Estimated by a model fitted to DFT

bixbyite In2O3 [Ia-3], complex of substitutional Se on the O sublattice and interstitial Li by ML-HSE06 (remark: shallow levels aren't counted) => ε(+7/+5) referenced to the valence band edge 0.24 eV
CaF2 [Fm-3m], 0 state of vacancy-mediated Zr_Ca (V_Ca partner), fluorite-type by surrogate r2SCAN => long-range migration barrier 3.03 eV
silicon, Pd-on-Si substitution and Mg occupying one Si site on neighbouring sites by ML-predicted HSE06 (remark: shallow levels aren't counted) => thermodynamic charge transition level (0/-1) from the valence band 0.92 eV
C [Fd-3m], silicon substituting for carbon paired with a zinc atom occupying a carbon site by surrogate HSE06 => neutral binding energy 1.79 eV
alpha-quartz GeO2 [P3121], P replacing a Ge atom beside Cl substituting for O by ML-HSE06 => binding energy of the pair in charge state +2 -1 eV
wurtzite AlN, Ba on Al's site next to Se on N's site by ML-estimated HSE06 => binding energy (attraction positive) for Ba_Al(+1) + Se_N(+1) → Ba_Al–Se_N(+2) 1.09 eV
2H-MoS2, extra Li atom between lattice sites and Se at a site normally held by S side by side by ML-HSE06 => binding energy for E_F pinned at mid-gap -0.08 eV
hexagonal GaN, La-on-Ga substitution in the first coordination shell of substitutional In on the Ga site by ML-estimated HSE06 => pair binding energy (In_Ga(0) + La_Ga(+1) → In_Ga–La_Ga(+1)) -0.01 eV
zinc-blende InP, substitutional As on the In site directly beside the Ni_i defect by estimated HSE06 => Fermi-level-dependent binding energy at the conduction band's bottom 0.56 eV
ceria (CeO2) [Fm-3m], interstitial Na next to interstitial vanadium (V, which isn't a vacancy) by ML-predicted HSE => binding energy (positive means attraction) for (Naᵢ-vanadiumᵢ) (q = +4) formed from Naᵢ (q = +1) + vanadiumᵢ (q = +3) -0.05 eV
α-Al2O3, vacancy-mediated Te_O (V_O partner) in charge state 0 by surrogate r2SCAN => hopping barrier for long-range diffusion 5.05 eV
crystalline InGaZnO4, with Ga and Zn ordered in rows, one Y atom in place of a host In atom and Fe on the In sublattice on neighbouring sites by estimated HSE06 (remark: shallow levels aren't counted) => +2/+1 thermodynamic level below the CBM 2.98 eV
α-quartz SiO2, interstitial carbon next to a sodium atom at an interstitial site by estimated HSE06 => binding energy of the pair in charge state -1 3.43 eV
β-Si3N4, Mg at a site normally held by Si next to one C atom in place of a host N atom by surrogate HSE06 (remark: shallow levels aren't counted) => thermodynamic +2/+1 level above the valence band 0.76 eV
4H-SiC, interstitial Co next to a N interstitial by surrogate HSE06 (remark: shallow levels aren't counted) => ε(+2/+1) measured down from the conduction band edge 2.7 eV
monoclinic HfO2, interstitial N with Y at a site normally held by Hf as its nearest neighbour by estimated HSE06 => binding energy for all-neutral constituents 2.6 eV
ZrSiO4 [I41/amd], mobile interstitial Ge with charge +4, zircon-type by ML-predicted r2SCAN => diffusion barrier 1.06 eV
Rh [Fm-3m], C migration by the vacancy mechanism, fcc, on Rh's site, paired with a vacancy of Rh by ML-predicted r2SCAN => migration barrier 1.3 eV
rhombohedral LaAlO3, Ga on O's site next to Hf on La's site by ML-estimated HSE06 (remark: shallow levels aren't counted) => thermodynamic charge transition level (+1/0) from the valence band 3.06 eV
Cu2O, mobile interstitial S carrying total charge -2, cuprite by ML-predicted r2SCAN => rate-limiting migration barrier 0.39 eV
beta-Ga2O3, V_O vacancy beside Cd in place of one Ga atom by surrogate HSE06 (remark: shallow levels aren't counted) => energy of the +1/-1 transition below the conduction band bottom 1.12 eV
MgO, interstitial Cl atom in the -1 charge state, rock-salt by ML-estimated HSE06 => migration enthalpy 1.41 eV
hcp Co, vacancy-assisted N on Co sites (with V_Co) by estimated r2SCAN => migration enthalpy 0.99 eV
2H-WS2 [P63/mmc], substitutional Cl on the S site and an extra Cu atom between lattice sites on neighbouring sites by ML-estimated HSE06 (remark: shallow levels aren't counted) => ε(+1/0) referenced to the valence band edge 0.75 eV
zinc-blende SiGe [F-43m], complex of Y occupying one Ge site and the Ag-on-Si substitution at nearest-neighbour separation, an ordered alloy by ML-HSE06 => binding energy of the pair in charge state +1 1.09 eV
WSe2 [P63/mmc], +2 state of interstitial Be, bulk 2H by surrogate HSE06 => migration barrier 0.84 eV
zinc-blende AlAs [F-43m], complex of a boron atom occupying an aluminum site and a missing aluminum atom by ML-estimated HSE06 (remark: shallow levels aren't counted) => transition level above valence band (-1/-2) 1.05 eV
HfZrO4 [Pc], Ta occupying one Hf site next to the Si_Zr substitutional defect, an ordered alloy by ML-estimated HSE06 => Fermi-level-dependent binding energy at mid-gap 0.34 eV
zinc-blende GaAs [F-43m], extra, interstitial C atom beside substitutional Si on the Ga sublattice by ML-HSE06 (remark: shallow levels aren't counted) => location of ε(0/-1) above the valence band edge 1.24 eV
hexagonal BN, In on B's site next to interstitial Li by estimated HSE06 => neutral binding energy 2.07 eV
germanium, complex of Pd substituting for Ge and the S_Ge substitutional defect at nearest-neighbour separation by ML-estimated HSE06 (remark: shallow levels aren't counted) => thermodynamic charge transition level (+2/+1) from the valence band 0.04 eV
YOF, Ba(Y) diffusing via V(Y), q = -4, rhombohedral by ML-HSE06 => migration barrier 2.97 eV